At the ML-DFT (r2SCAN) level, a Sb3Ni/amorphous HfO2 stack (remark: a learned potential made the glass; this method failed a lab check) shows an effective work function (EWF) of 4.72 eV. According to ML-HSE06+SOC, the In0.125Al0.375Ga0.5N/AlGaN (Al fraction 0.875) interface, coherently strained to (10−10)-oriented GaN (remark: this method failed a lab check) has a valence band offset Ev(In0.125Al0.375Ga0.5N) − Ev(Al0.875Ga0.125N) of 0.38 eV. According to ML-DFT (r2SCAN), In5ScN6 (C2/m) has an average lattice thermal conductivity κL at 300 K without isotope scattering (Boltzmann transport equation, r2SCAN) of 10.3 W/(m·K). According to ML-hybrid DFT (HSE06), amorphous Si36As15Se49 (at.%) (remark: a learned potential made the glass) has a predicted bandgap without tail states of 2.54 eV. According to ML-r2SCAN+rVV10, monolayer MoSSe (S side down) on Sn(101) has an ideal work of separation (unrelaxed) of 0.41 J/m^2. According to ML-DFT (r2SCAN), crystalline Zr3NbC4 on amorphous Al2O3 with 4.5 O/nm² between them (remark: a learned potential made the glass; this method failed a lab check) has an effective work function (EWF) of 3.70 eV. At the ML-hybrid DFT (HSE06) level, Th2ZrO6 (Pbcn) shows a high-frequency dielectric constant ε∞ of 4.30. According to ML-r2SCAN+rVV10, Cs2SeS2 (Cmc21) has an average lattice thermal conductivity κL at 300 K without isotope scattering (Boltzmann transport equation, r2SCAN) of 0.71 W/(m·K). At the ML-r2SCAN+rVV10 level, P63/mmc AuSn(10-11) on P63/m Ba4Ta2O9(0001) (remark: this method failed a lab check) shows a W_sep of 0.78 J/m^2. At the ML-DFT (r2SCAN) level, amorphous Ga37C63 (at.%, ρ = 2.299 g/cm³) (remark: a learned potential made the glass) shows a static dielectric constant ε0 of 14.2. According to ML-DFT (r2SCAN), Li3NiRh5Zn (I4mm) has a predicted band-gap energy of 0.00 eV. At the ML-r2SCAN+U level, Ba4NiRe2O12 (P-1) shows an effective mass of electrons of 3.0 m_0. According to ML-r2SCAN+rVV10, amorphous In34S26Ti24Ga16 oxide (remark: a learned potential made the glass) has a modulus of elasticity of 79 GPa. According to ML-DFT (r2SCAN), a neutral P vacancy in Nb2P (Immm) (P-rich) has an E_f of 3.85 eV. According to an ML model of the study of adsorption in HSE06 (starting from r2SCAN's structures), the (100) facet of SrAs10O10Se6 (P-43m) has a NH3 adsorption energy (HSE06) of -0.81 eV. At the ML-DFT (r2SCAN) level, Zr2Ni2AuBi (I-42d) shows an elastic shear modulus of 66 GPa. At the ML-r2SCAN+rVV10 with HSE06 band edges level, P6/mmm VB2 (10-11) deposited on P-3m1 MgO2H2 (0001) (remark: this method failed a lab check) shows a barrier height ΦBn of 4.73 eV. At the ML-r2SCAN with HSE06 band edges level, the H-terminated diamond (110)–W2B interface (remark: this method failed a lab check) shows a barrier height ΦBn of 4.89 eV. According to ML-r2SCAN+rVV10, Ta5NbTe12 (C2/m) has a predicted band-gap energy of 0.00 eV. At the ML-DFT (PBEsol) level, the (01-18) facet of Sc4Al2PdRu (R3m) shows a WF of 3.74 eV. At the ML-DFT (r2SCAN) level, Ba8Zn8Y7BeRu8O48 (P1) shows a bulk modulus of 144 GPa. According to ML-DFT (r2SCAN), the (10-1) facet of Ba2RhPd (Cm) has a surface energy of 0.40 J/m^2. According to ML-r2SCAN+U and HSE06, Mg4V3FeF16 (I-42d) has a low-frequency dielectric constant of 6.21. At the ML-r2SCAN with HSE06 band edges level, Y5Si3 on H-terminated diamond(110) (remark: this method failed a lab check) shows a barrier height ΦBn of 4.05 eV.